Formula	Theory	Remark	n-SBH [eV]
Fddd TiGe2(111) on P63/mmc GaS(0001)	ML-r2SCAN+rVV10 with HSE06 band edges	this method failed a lab check	0.7